Estimates from a network trained on simulations.

ML-r²SCAN+rVV10 predicts that a-Hf0.75Mg0.14Y0.11O0.999N0.538 (remark: a learned potential made the glass) has a mass density (ρ) of 8.7 g/cc.

ML-r²SCAN+rVV10 predicts that amorphous Zr88As12 oxide (remark: a learned potential made the glass) has a mass density (ρ) of 5.4 g/cc.

ML-r2SCAN gives Co52Fe38B10 metallic glass (remark: a learned potential made the glass) a mass density (ρ) of 8.1 g/cc.

ML-r²SCAN+rVV10 predicts that a-Si0.91La0.09O1.546N0.273 (remark: a learned potential made the glass) has a mass density (ρ) of 2.8 g/cc.

ML-r²SCAN+rVV10 gives a-Ge12Te78Se10 (remark: a learned potential made the glass) a mass density (ρ) of 5.4 g/cc.

ML-r²SCAN+rVV10 predicts that amorphous 74.5SiO2-19.1ZrO2-6.4Al2O3 (mol%) (remark: a learned potential made the glass) has a mass density (ρ) of 2.8 g/cc.

ML-r²SCAN+rVV10 predicts that a-Si0.45Lu0.28Sr0.16Hf0.11O0.94N0.506 (remark: a learned potential made the glass) has a mass density (ρ) of 5.7 g/cc.

ML-r²SCAN+rVV10 gives amorphous Sn67S30Al3 oxide (remark: a learned potential made the glass) a mass density (ρ) of 5.1 g/cc.